1. V4Cr2Fe2Co3Ru (P63mc): ML-r²SCAN ħω_p 2.03 eV
2. orthorhombic VCo2Ru (#63), Ru–V exchange defect, charge: 0: ML-r²SCAN swap energy ΔE_swap for two nearby atoms 0.22 eV
3. Ba2SrTi2O7 (I4/mmm): ML-PBE0 ion-clamped dielectric constant 4.62
4. tetragonal Ti2As (#139): ML-r2SCAN+D4 shear modulus μ 63 GPa
5. Na6Mg3Si3Te2S15 (P-1): ML-r2SCAN+rVV10, without spin-orbit coupling, averaged at 300 K, over all directions average hole effective mass 3.9 m₀
6. Ca4PO2Br (I4/mmm): ML-r²SCAN hole effective mass 0.77 m₀
7. ThRhGe (P-62m), neutral Th vacancy, Th-rich: ML-LDA formation energy E_f 3.42 eV
8. tetragonal NbGa3 (101)/tetragonal CuInSe2 (101): ML-r2SCAN+rVV10 with HSE06 band edges (remark: this method failed a lab check) n-type barrier height -0.02 eV